Surrogate-model predictions

surrogate HSE06 run on m-hafnium oxide, complex formed by interstitial Cu and Hf-site Nb finished: binding energy (positive if they attract) (Nb_Hf(-1) + Cu_i(+1) → Nb_Hf–Cu_i(0)) = 0.75 eV